Within ML-r²SCAN+rVV10, amorphous Si₀.₅₇Ge₀.₂₂Ta₀.₁Zn₀.₁₁O₁.₉₄ (remark: a learned potential made the glass) is found to have a formation energy per atom of -2.57 eV/atom.
Within ML-r²SCAN+rVV10, amorphous Si₀.₈₃Sr₀.₁₇O₁.₈₃ (remark: a learned potential made the glass) is found to have a formation energy per atom of -3.05 eV/atom.
amorphous Sn₀.₄Zn₀.₃₁Y₀.₂₉O₁.₅₄₅ was studied in ML-r²SCAN+rVV10 (remark: a learned potential made the glass), where its formation energy per atom equals -2.32 eV/atom.
Within ML-DFT-r2SCAN, amorphous Ta₀.₄₂N₀.₅₈ (remark: a learned potential made the glass) is found to have a formation energy per atom of -1.14 eV/atom.